A fitted model's guesses.

| compound | functional | mass density [g/cm3] |
|---|---|---|
| TeO2-Ta2O5 glass (molar ratio 93.6:6.4) | an ML model of a learned potential | 4.95 |